Surrogate-model predictions for known or invented materials:

lead telluride (110) on top of calcium metaniobate (010) by ML-r²SCAN+rVV10 with HSE06 band edges -> valence band lineup (PbTe measured from CaNb2O6) 3.71 eV
YAl4N5 (Cmmm, #65) by ML-HSE06 with spin-orbit coupling where it matters, averaged at 300 K, over all directions -> ⟨m_h*⟩ (HSE06) 1.09 m0
Ca4Cd2GeIrO12 (C2, #5) by ML-DFT-HSE06 -> clamped-ion dielectric permittivity ε(∞) 5.35
MgZr3Co9Ru2Au3 (110) surface (I-4c2, #120) by ML-DFT-r2SCAN -> WF 4.30 eV
Pd5B2 on InGaP2(110) by ML-r²SCAN with HSE06 band edges (remark: this method failed a lab check) -> E_c − E_F at the interface 0.90 eV
Ta2IrGa3 (Pm, #6) by ML-DFT-r2SCAN -> modulus of elasticity in shear 83 GPa
amorphous SiAlBOx (Si:Al:B = 69:24:7) by ML-r²SCAN+rVV10 (remark: a learned potential made the glass) -> energy of formation ΔE_f -2.96 eV/atom
amorphous Si-Al-O-N (cation ratio Si:Al = 96:4, N/(N+O) = 0.3) by ML-DFT-HSE06 (remark: a learned potential made the glass) -> predicted E_gap (incl. tail states) 4.78 eV
CaBe2As2 (P-3m1), Ca on Be's site by ML-DFT-HSE06 (remark: further charges may be stable) -> (+1/0) defect level above the top of the valence band 0.01 eV
GaWN3 (R3c), W on Ga's site by ML-r²SCAN with HSE06 band edges (remark: further charges may be stable) -> (+1/0) defect level above the top of the valence band 2.25 eV
Bi2CoIrSe2 (P21) by ML-r²SCAN+rVV10 -> heat of formation -0.22 eV/atom
YMgO (Cmce, #64) by ML-DFT-r2SCAN -> heat of formation -2.15 eV/atom
CuWO4 (110) surface (P-1, #2) by ML-DFT-r2SCAN -> surface energy σ 0.58 J/m2
ordered Mg0.25Zn0.75 (10-12) surface (P6_3/mmc, #194) by ML-DFT-r2SCAN -> WF 4.05 eV
Ca5Ta2Bi5O2 (I4/mmm), (001) surface by ML-DFT-r2SCAN -> surface energy σ 0.27 J/m2
gallium phosphide (001)/HfGa3 interface by ML-r²SCAN with HSE06 band edges (remark: this method failed a lab check) -> E_c − E_F at the interface 1.08 eV